BaZnAsF (space group P4/nmm) was studied in ML-DFT (r2SCAN), where its valence-band hole effective mass equals 0.57 mₑ. Within ML-HSE06 with spin–orbit coupling, the interface of Zn<sub>0.4375</sub>Cd<sub>0.5625</sub>S with Al<sub>0.6875</sub>Ga<sub>0.3125</sub>As<sub>0.6875</sub>P<sub>0.3125</sub> on GaP(001) (remark: this method failed a lab check) is found to have a conduction band lineup (Al<sub>0.6875</sub>Ga<sub>0.3125</sub>As<sub>0.6875</sub>P<sub>0.3125</sub> measured from Zn<sub>0.4375</sub>Cd<sub>0.5625</sub>S) of 0.34 eV. ZnTiTeO<sub>6</sub> (space group P312) was studied in ML-DFT (r2SCAN), where its isotropic average of the lattice thermal conductivity tensor at 300 K without isotopic disorder (phonon Boltzmann equation, r2SCAN meta-GGA) equals 3.9 W/(m K). Y<sub>3</sub>InO<sub>6</sub>(110) surface (space group Cmc2<sub>1</sub>) was studied in ML-DFT (r2SCAN), where its ionization energy equals 5.67 eV. Y/Au site exchange in YAu<sub>2</sub>Al<sub>5</sub> (space group Immm) (charge: 0) was studied in ML-DFT (r2SCAN), where its close anti-site pair energy equals 3.24 eV. MgSbF<sub>5</sub> (space group P4<sub>2</sub>/m) was studied in ML-r2SCAN+rVV10, where its average electron effective mass equals 1.05 mₑ. Within ML-DFT (r2SCAN), amorphous HfO<sub>2</sub> covered by SnW (remark: a learned potential made the glass; this method failed a lab check) is found to have a Φ<sub>m</sub>,eff of 4.31 eV. Within ML-r2SCAN+U+rVV10, Sn<sub>2</sub>O<sub>2</sub>(OH)<sub>3</sub> (space group Cm) is found to have a valence-band hole effective mass of 3.19 mₑ. Ba<sub>4</sub>Sn<sub>2</sub>Pd<sub>10</sub>PtAu<sub>4</sub> (space group I4/mmm) was studied in ML-DFT (r2SCAN), where its formation enthalpy equals -0.59 eV per atom. Ca<sub>8</sub>Te<sub>4</sub>Pd<sub>5</sub>Au<sub>10</sub> (space group I4/mmm) was studied in ML-DFT (r2SCAN), where its estimated energy gap equals 0.00 eV. Within ML-r2SCAN with HSE06's shift, amorphous Ti62Ge22Mo16 oxide (remark: a learned potential made the glass; this method failed a lab check) is found to have an estimated optical gap E<sub>opt</sub> from Tauc extrapolation of 4.02 eV. the Zr(0001)/TiB(101) interface was studied in ML-r2SCAN+rVV10 (remark: this method failed a lab check), where its work of separation equals 4.29 J m⁻². Within ML-r2SCAN+rVV10, V<sub>2</sub>NiAs<sub>3</sub>(10-1) surface (space group C2/m) is found to have a surface formation energy of 1.24 J m⁻². Dy<sub>2</sub>Ge<sub>3</sub>O<sub>9</sub> (space group P-1) was studied in ML-DFT (r2SCAN), where its static k value equals 13.6. Within ML-r2SCAN+rVV10, cubic BeS(111)B covered by 4H SiC(0001)A (remark: this method failed a lab check) is found to have a work of separation of 3.50 J m⁻². Within ML-DFT (r2SCAN), the (210) surface of Mg (space group Pm-3n) is found to have a workfunction of 3.72 eV. Na<sub>6</sub>SrBr<sub>6</sub>F<sub>2</sub> (space group Fm-3m) was studied in ML-r2SCAN+rVV10, where its formation enthalpy equals -2.26 eV per atom. Within ML-r2SCAN+rVV10 with HSE06 band edges, 1L-PtTe<sub>2</sub> in contact with Co(0001) (remark: this method failed a lab check) is found to have a Schottky barrier height for electrons of 0.92 eV. glassy indium-germanium-tellurium-sulfur (14 at.% In, 16 at.% Ge, 7 at.% Te and 63 at.% S) was studied in ML-r2SCAN with HSE06's shift (remark: a learned potential made the glass; this method failed a lab check), where its estimated optical gap E<sub>opt</sub> from Tauc extrapolation equals 1.87 eV. Mg2HfSnO6 (space group R3) was studied in ML-DFT (r2SCAN), where its high-frequency dielectric constant ε<sub>∞</sub> (r2SCAN) equals 3.76. Within ML-DFT (r2SCAN), amorphous Al<sub>2</sub>O<sub>3</sub> covered by crystalline W<sub>3</sub>Zn, with 4.5 interfacial O atoms per nm² (remark: a learned potential made the glass) is found to have a work per unit area to separate the interface without relaxation of 2.18 J m⁻². Within ML-DFT (r2SCAN), amorphous HfSiO<sub>4</sub> covered by crystalline PdHfC<sub>2</sub> (remark: a learned potential made the glass; this method failed a lab check) is found to have a Φ<sub>m</sub>,eff of 4.53 eV. Within ML-r2SCAN+rVV10, LiIn<sub>2</sub>GaAs<sub>2</sub>Te<sub>2</sub> (space group P-43m) is found to have an isotropic average of the lattice thermal conductivity tensor at 300 K without isotopic disorder (phonon Boltzmann equation, r2SCAN meta-GGA) of 9.1 W/(m K). Within ML-DFT (r2SCAN), the amorphous SiO<sub>2</sub>/HfO<sub>2</sub> interface modified by an oxide layer of 75 at.% V and 25 at.% P on a cation basis (remark: a learned potential made the glass; this method failed a lab check; the HfO2 is largely crystalline) is found to have a threshold voltage shift of -0.303 V. The (001) surface of RbYSe4 (space group P4/nbm) was studied in ML-DFT (r2SCAN), where its ionization energy equals 1.21 eV. Within ML-r2SCAN+rVV10, rhombohedral RbLuS<sub>2</sub>(0001) covered by P-AuBr(001) (remark: this method failed a lab check) is found to have a work of separation of 0.31 J m⁻². Within ML-DFT (r2SCAN), Mg<sub>26</sub>GaSbSe<sub>26</sub>(100) surface (space group F-43m) is found to have an ionization energy of 5.14 eV. Within ML-DFT (r2SCAN), RbAgO(110) surface (space group I4/mmm) is found to have an ionization energy of 3.35 eV. Co<sub>6</sub>RhPt(110) surface (space group Fm-3m) was studied in ML-DFT (r2SCAN), where its surface formation energy equals 2.44 J m⁻². K<sub>2</sub>Rb<sub>8</sub>In<sub>3</sub>I<sub>3</sub>Br<sub>16</sub> (space group R-3m) was studied in ML-hybrid DFT (HSE06), where its estimated energy gap equals 3.01 eV. Within ML-DFT (r2SCAN), VPt3 on Ga2AsP(110) is found to have an interface energy of 0.45 J m⁻². monolayer InSe on TiC(100) was studied in ML-r2SCAN+rVV10, where its energy per unit area to separate the interface into unrelaxed slabs equals 0.36 J m⁻².